Estimates, from a fitted model

For each compound: ML-estimated lattice constant a [nm]; ML-estimated hardness [GPa]; ML-estimated highest phonon frequency [cm^-1]
Nb₀.₉Zr₀.₁CrN (P4/nmm, No. 129): 0.3172 13.2 596
RbFeI4 (R3c): 1.006 0.63 203
Cs₂K₀.₉₆Rb₀.₀₄TbCl₆ (Fm3̄m, No. 225): 1.129 0.57 282
Ca₅La₆Rh₆ (Im3̄m, No. 229): 0.754 2.25 189
Na₀.₀₄₅Cu₀.₁₅Te₀.₇Au₀.₁₀₅ (Pm3̄m, No. 221): 0.733 1.90 186
PrAl2Ru2P (P4/mmm): 0.4675 7.8 437
Sr₂CuTe₀.₉₂W₀.₀₈O₆ (I4/m, No. 87): 0.5401 7.5 764
CaMg₂As₁.₉Sb₀.₁ (P3̄m1, No. 164): 0.4443 4.11 280
Pd0.81Al0.19 (Fm-3m): 0.4885 3.41 271
Zr₉Pd₂ (I4₁/amd, No. 141): 0.5546 3.11 215
CaTiSeO₆ (P312, No. 149): 0.4993 5.2 779
Y10Se19 (P42/n): 0.4912 2.66 223
CdCu₂GeO₄ (I4̄2m, No. 121): 0.4969 4.27 723
ZrPd₃.₄₇Ag₁.₅₃ (F4̄3m, No. 216): 0.703 4.23 246
Cu₁₀Ba₂P₄S₁₃ (I4̄3m, No. 217): 0.916 3.14 501
Fe₂H₄C₆Se₄Cl₅ (R3̄, No. 148): 1.074 1.66 2501